| Crystal | Space group | Theory | Interband ε2 (1 eV) |
|---|---|---|---|
| Sr4MoO | P2/m | ML-r2SCAN+rVV10 | 18.5 |
| Ti2IrAl3 | P6_3/mmc | ML-DFT-r2SCAN | 36.6 |
| Sr3Pd4W2 | C2/m | ML-DFT-r2SCAN | 24.4 |
| Ba2La7Ir7 | Fm-3m | ML-DFT-r2SCAN | 29.1 |
| Pd5Cu2Si | Pbam | ML-DFT-r2SCAN | 45.7 |
| LaMg4Rh2 | P42/mnm | ML-DFT-r2SCAN | 40.1 |
| Y4GeBiTe2 | P2/m | ML-r2SCAN+rVV10 | 0.99 |
| Sc25Zn6Fe3Co2Sn4 | Cmmm | ML-DFT-r2SCAN | 34.4 |
| Hf3RuNi2In3 | Pmm2 | ML-DFT-r2SCAN | 23.2 |
| Lu3Ir7Cu4 | C2/m | ML-DFT-r2SCAN | 50.5 |
| Mg3SbO8 | P3m1 | ML-DFT-r2SCAN | 1.79 |
| Ti6ZnSi3N2 | I4/mmm | ML-DFT-r2SCAN | 36.6 |
| Sc2Pd2WAu4 | P-3m1 | ML-DFT-r2SCAN | 37.7 |
| Cu2Sn2Bi | P4/mbm | ML-DFT-r2SCAN | 82 |
| LuBa2NiO5 | P4/mmm | ML-DFT-r2SCAN | 2.67 |
| Ca2Co3Si4Pt27 | P2_1/m | ML-DFT-r2SCAN | 49.9 |
| In2Pt4CuAs3 | P-4m2 | ML-DFT-r2SCAN | 29.8 |
| Hf3TlC | Pm-3m | ML-r2SCAN+rVV10 | 17.3 |
| Pd2IrPt | Cmcm | ML-DFT-r2SCAN | 77 |
| Ba2NiSc4 | I4/mmm | ML-DFT-r2SCAN | 26.2 |
| Zr6CB5 | C2/m | ML-DFT-r2SCAN | 19.9 |
| Y4ThZn8BPd9 | P3m1 | ML-DFT-r2SCAN | 40.4 |
| Y3TiPt12 | P4/mmm | ML-DFT-r2SCAN | 20.2 |
| Ba2Ca3Al6Ni6 | P63/mmc | ML-DFT-r2SCAN | 31.9 |